{"compound": "AgSn₂Sb", "space_group": "P3̄m1, no. 164", "method": "ML-r2SCAN+rVV10", "least unscreened plasma energy over polarisations [eV]": 5.71}
{"compound": "ScCu₆Al₂", "space_group": "P4/mmm, no. 123", "method": "ML-r2SCAN", "least unscreened plasma energy over polarisations [eV]": 5.25}
{"compound": "Gd₄YZr₃Ga₂Si₂", "space_group": "Amm2, no. 38", "method": "ML-r2SCAN", "least unscreened plasma energy over polarisations [eV]": 1.64}
{"compound": "ScPt5", "space_group": "Cmmm", "method": "ML-r2SCAN", "least unscreened plasma energy over polarisations [eV]": 4.17}
{"compound": "Sc₈ReMo", "space_group": "I4/mmm, no. 139", "method": "ML-r2SCAN", "least unscreened plasma energy over polarisations [eV]": 1.75}
{"compound": "Cu₃TeS₃", "space_group": "P2₁/m, no. 11", "method": "ML-r2SCAN", "least unscreened plasma energy over polarisations [eV]": 1.32}
{"compound": "Al₃Cu₂", "space_group": "R3̄, no. 148", "method": "ML-r2SCAN", "least unscreened plasma energy over polarisations [eV]": 5.08}
{"compound": "dicobalt silicide", "space_group": "P6₃/mmc, no. 194", "method": "ML-r2SCAN", "least unscreened plasma energy over polarisations [eV]": 2.74}
{"compound": "ThOsGe₃", "space_group": "I4mm, no. 107", "method": "ML-r2SCAN", "least unscreened plasma energy over polarisations [eV]": 3.10}
{"compound": "TeSe4I", "space_group": "C2/c", "method": "ML-r2SCAN+rVV10", "least unscreened plasma energy over polarisations [eV]": 0.80}
{"compound": "Sr₆Mg₇", "space_group": "R3̄m, no. 166", "method": "ML-r2SCAN", "least unscreened plasma energy over polarisations [eV]": 3.17}
{"compound": "YFeTiGa", "space_group": "P63mc", "method": "ML-r2SCAN", "least unscreened plasma energy over polarisations [eV]": 1.88}